Estimated by a model fitted to DFT

{"compound": "InP", "system": "F replacing P complexed with Li replacing In", "method": "estimated hybrid DFT (HSE06)", "binding energy (positive if they attract) (F_P(+2) + Li_In(-2) → F_P–Li_In(0)) [eV]": 2.07}
{"compound": "monoclinic HfO2", "system": "N replacing O complexed with N replacing O", "method": "surrogate hybrid DFT (HSE06)", "binding energy (positive if they attract) (N_O(+2) + N_O(+2) → N_O–N_O(+4)) [eV]": 2.91}